{"compound": "monoclinic Cu6Sb7Te3S4", "space_group": "Cm, monoclinic", "method": "ML-PBEsol + spin-orbit coupling", "bulk resistivity at room temperature [μΩ cm]": 87}
{"compound": "rhombohedral K2LaYO4", "space_group": "R-3m, rhombohedral", "system": "(01-15) facet, from the bulk band edges", "method": "ML-HSE06", "ionisation energy [eV]": 4.54}
{"compound": "Hf0.67Si0.33ON0.667 glass", "method": "ML-r2SCAN+rVV10", "remark": "a learned potential made the glass", "E-modulus [GPa]": 150}
{"compound": "orthorhombic Pt3Zn5", "space_group": "Cmmm, orthorhombic", "system": "(100) facet", "method": "ML-r2SCAN", "electron work function [eV]": 4.38}
{"compound": "triclinic In3Fe3Sb4Br2O14", "space_group": "P-1, triclinic", "method": "ML-r2SCAN+U", "predicted electronic band gap [eV]": 1.66}
{"compound": "VPd3 on ZnO(10-10)", "method": "ML-r2SCAN with HSE06 band edges", "remark": "this method failed a lab check", "electron Schottky barrier [eV]": -0.13}
{"compound": "CdSe1−xTex (x = 0.375)/In0.9375Ga0.0625As0.8125P0.1875 heterojunction grown on ZnTe(001)", "method": "ML-HSE06 + spin-orbit coupling", "remark": "this method failed a lab check", "conduction band offset ΔE_c (positive if lower in CdSe0.625Te0.375) [eV]": -0.38}
{"compound": "amorphous Nb78B16P6 oxide", "method": "ML-r2SCAN+rVV10", "remark": "a learned potential made the glass", "formation energy [eV/atom]": -2.75}